crystal, functional, remark, work of separation [J/m²]
TiN(001) covered by AgMg(110), ML-r²SCAN+rVV10, this method failed a lab check, 1.31
Ca-ended CaZrO3(010) covered by Cr(110), ML-r²SCAN+rVV10, this method failed a lab check, 1.42
Ti-ended Ti2GaC(0001) covered by Cu(001), ML-r²SCAN+rVV10, this method failed a lab check, 4.29
Mo5Si3(101) covered by Ni(111), ML-r²SCAN+rVV10, this method failed a lab check, 4.40
Sn(100) on WO3(001) (monoclinic tungsten trioxide structure), ML-r²SCAN+rVV10, this method failed a lab check, 0.57
BaF2(111) covered by Os(0001), ML-r²SCAN+rVV10, this method failed a lab check, 0.59
LiCl(001) covered by Bi(0001), ML-r²SCAN+rVV10, this method failed a lab check, 0.20
Ta2Si(112) covered by Pd(001), ML-r²SCAN+rVV10, this method failed a lab check, 5.00
IrO2(100) covered by Rh(111), ML-r²SCAN+rVV10, this method failed a lab check, 2.95
Mo(110) on CaCO3(10−14) (calcite structure), ML-r²SCAN+rVV10, this method failed a lab check, 0.86
LaInO3(010) covered by Au(111), ML-r²SCAN+rVV10, this method failed a lab check, 1.47
C49-structured TiSi2(111) covered by Sr(111), ML-r²SCAN+rVV10, this method failed a lab check, 1.79